Predictions of a model fitted to DFT.

With ML-r2SCAN, we obtain for orthorhombic HoWH4 (Pbam) a static k value of 20.